Predictions of a model fitted to DFT for real and hypothetical materials (not first-principles results):

When Li4Be3V3S12Cl in P-43n is calculated with ML-r²SCAN+U, the static dielectric constant is 6.52.